Machine-learning estimates, not calculations

We ran estimated DFT-r2SCAN on boron hopping between interstitial positions in bixbyite Sc2O3 in Ia-3 (q = -1) and found that its migration barrier is 1.88 eV.